# Estimates from a network trained on simulations for known or invented materials (not calculations)

When AuSc₅S₈ (F4̄3m, cubic) is calculated with ML-DFT-r2SCAN, the largest gap in the vibrational density of states (VDOS) is 9 1/cm.
When LaTiO₃F (P6̄2c, hexagonal) is calculated with ML-DFT-r2SCAN, the largest gap in the vibrational density of states (VDOS) is 6 1/cm.
We ran ML-DFT-r2SCAN on TiPdSi (P6̄2m, hexagonal) and found that its largest gap in the vibrational density of states (VDOS) is 55 1/cm.
We ran ML-DFT-r2SCAN on SrGe₂(BO₃)₂ (P2₁/c, monoclinic) and found that its largest gap in the vibrational density of states (VDOS) is 173 1/cm.